Ag2MgSiTe4 (space group I-42m), Ag vacancy, in the growth that favours it most
functional: ML-r2SCAN with HSE06 band edges
remark: further charges may be stable
formation energy with Fermi level in mid gap: -0.08 eV

TaNb3AlFe3O16 (space group P212121), F_O defect, under the most favorable growth conditions for the defect
functional: ML-r2SCAN with HSE06 band edges
remark: further charges may be stable
formation energy with Fermi level in mid gap: -0.75 eV

BiAl2Se4 (space group P4/nnc), Br_Se defect, under the most favorable growth conditions for the defect
functional: ML-r2SCAN+rVV10 with HSE06 band edges
remark: further charges may be stable
formation energy with Fermi level in mid gap: 0.65 eV

CaMgSe2 (space group Cmcm), interstitial Se, in the growth that favours it most
functional: ML-r2SCAN with HSE06 band edges
remark: further charges may be stable
formation energy with Fermi level in mid gap: 1.28 eV